Neural-network predictions for materials that may not exist

[ML-DFT (r2SCAN)] amorphous W46Al34Si20 oxynitride with 9% N (remark: a learned potential made the glass): static k value = 7.7
[ML-r2SCAN+rVV10] triclinic C20H16Se6N4O4 in P-1: effective mass of a hole (m*_h) = 4.1 mₑ